Within ML-r2SCAN+rVV10 with HSE06 band edges, monolayer SnS2 on Pt(110) (remark: this method failed a lab check) is found to have a Schottky barrier to the conduction band of 0.34 eV.

BiZn2Sn2 (space group C2/m) was studied in ML-r2SCAN, where its formation energy equals 0.13 eV/atom.

Within ML-r2SCAN+rVV10 with HSE06 band edges, Sr(001) bonded to orthorhombic perovskite-type CaTiO3(001) is found to have a Schottky barrier to the conduction band of -0.07 eV.

MoW glass (atomic ratio Mo:W = 55:45) was studied in ML-r2SCAN (remark: a learned potential made the glass), where its mass density equals 14.04 g/cm³.

Within ML-evGW0, CsLiZrTiS5 (space group P-3) is found to have an estimated electronic band gap of 2.19 eV.

a PdZn/3C-SiC(110) Schottky contact was studied in ML-r2SCAN, where its interfacial energy σ equals 2.24 J/m².

bilayer NbOsGe4 was studied in ML-r2SCAN+rVV10 (remark: this method failed a lab check), where its ideal work of separation equals 0.424 J/m².

amorphous Ag59Si31Ti10 oxide was studied in ML-r2SCAN (remark: a learned potential made the glass), where its energy of formation (E_form) equals -2.04 eV/atom.